Surrogate-model predictions for known or invented materials (not simulated directly).

Q: What does ML-r2SCAN meta-GGA give for intermetallic Y3MgSc15Pt [P42/mnm]?
A: The bulk modulus B is 54 GPa.

Task: estimate the ML-r2SCAN meta-GGA result for K3BS3 [Pnma].
Answer: bulk modulus B 21 GPa

Task: estimate the ML-r2SCAN meta-GGA result for Sr2Zn2In2PRh2 [R-3m].
Answer: bulk modulus B 64 GPa

Task: estimate the ML-r2SCAN meta-GGA result for titanium vanadium rhodium boride (TiV2Rh3B4) [Amm2].
Answer: bulk modulus B 270 GPa